Formula; Space group; System; Theory; Remark; Result
Mg2RuO4; P4122; (001) surface; ML-r2SCAN meta-GGA; -; surface energy γ 1.44 J m⁻²
SmPSe4; P-1; -; ML-HSE06 hybrid DFT; -; formation energy from the elements -0.99 eV/atom
KAg2As; Pmmn; -; ML-r2SCAN meta-GGA; -; static k value 13.8
Mn2Nb6O11 (0001); P-3m1; -; ML-r2SCAN meta-GGA; -; valence band maximum below the vacuum level 3.80 eV
W3Nb on an a-HfSiO4 substrate; -; -; ML-r2SCAN meta-GGA; "a learned potential made the glass; this method failed a lab check"; effective work function 4.14 eV
LaZn7; Fm-3m; -; ML-r2SCAN meta-GGA; -; ωp 5.69 eV
Ta6Ga3Fe2Co15W2; Fm-3m; -; ML-r2SCAN meta-GGA; -; shear modulus of elasticity 110 GPa
NiAl–SiGe(110) interface; -; -; ML-r2SCAN meta-GGA; -; interfacial energy 1.15 J m⁻²
C11H13ClAs2O; P-1; -; ML-r2SCAN+rVV10; -; hole effective mass mp* 7.8 m0
Sn2SeI6; Fddd; -; ML-r2SCAN+rVV10; -; predicted electronic band gap 1.13 eV
Ba3LaSe4 (01-15); R-3m; -; ML-r2SCAN+rVV10; -; vacuum work function 2.07 eV
tetragonal InGaP2(100) [zincblende (110)] on hexagonal InGaO3(11-20); -; -; ML-r2SCAN+rVV10 with HSE06 band edges; -; valence band step from InGaO3 to InGaP2 2.57 eV
Ni3VSe3S; R3m; -; ML-r2SCAN meta-GGA; -; bulk modulus 46.6 GPa
GaAs/InxAl1−xP (x = 0.5) interface, pseudomorphic on Ge(110); -; -; ML-HSE06 with spin–orbit coupling; this method failed a lab check; conduction band step from GaAs to In0.5Al0.5P 0.11 eV
La(BF4)3; P63/m; -; ML-G0W0 with spin-orbit coupling; -; predicted electronic band gap 11.26 eV
Po9Te12Se4S2; Ama2; -; ML-r2SCAN+rVV10; -; predicted electronic band gap 0.46 eV
NbCr2–SiGe(100) interface; -; -; ML-r2SCAN with HSE06 band edges; this method failed a lab check; n-type SBH 0.59 eV
Pm-3m BaNbO3(100) on Fm-3m CsF(100); -; -; ML-r2SCAN+rVV10 with HSE06 band edges; this method failed a lab check; n-type SBH 0.50 eV
a-SiO2/(B,Pr)Ox/a-HfO2 (B:Pr = 75:25 in the interlayer); -; -; ML-r2SCAN meta-GGA; "a learned potential made the glass; this method failed a lab check; the HfO2 is largely crystalline"; ΔVT -0.330 V
Ni4Ge2HI4Cl; P-3m1; -; ML-HSE06+D3; -; predicted electronic band gap 0.70 eV
TiSnO4; Pm; -; ML-r2SCAN meta-GGA; -; electronic contribution to the dielectric constant from r2SCAN 5.13
V4Fe3Co; P4/mmm; -; ML-r2SCAN meta-GGA; -; predicted electronic band gap 0.00 eV
amorphous Si47Al40La13 oxide; -; -; ML-r2SCAN meta-GGA; a learned potential made the glass; formation energy per atom -3.11 eV/atom
OsO2–GaSb(100) interface; -; -; ML-r2SCAN with HSE06 band edges; this method failed a lab check; n-type SBH 0.43 eV
LaAlxSc1−xO3 (x = 0.75)/LaAlO3 interface, pseudomorphic on K0.5Ag0.5TaO3(001); -; -; an ML model of a dielectric-dependent hybrid with spin–orbit coupling; this method failed a lab check; conduction band step from LaAl0.75Sc0.25O3 to LaAlO3 -0.55 eV
P-31m BaSb2O6(10-12) on Fm-3m NiO(100); -; -; ML-r2SCAN+rVV10; this method failed a lab check; ideal work of separation (W_sep) 1.16 J m⁻²
non-crystalline Zn0.38Si0.35W0.27O1.89; -; -; ML-r2SCAN meta-GGA; a learned potential made the glass; εs 7.9
Mo2B on β-Ga2O3(100); -; -; ML-r2SCAN meta-GGA; -; interfacial energy 2.10 J m⁻²
non-crystalline Hf0.75Si0.19Al0.06O1.97; -; -; ML-r2SCAN with HSE06's shift; "a learned potential made the glass; this method failed a lab check"; predicted Tauc bandgap Eg 5.68 eV
non-crystalline As51Bi8Se41; -; -; ML-r2SCAN+rVV10; a learned potential made the glass; ρ 4.82 g/cm3
Ag3In–ZnO(000-1) interface; -; -; ML-r2SCAN meta-GGA; -; interfacial energy 0.80 J m⁻²
Nb3In on ZnO(000-1); -; -; ML-r2SCAN meta-GGA; -; interfacial energy -1.62 J m⁻²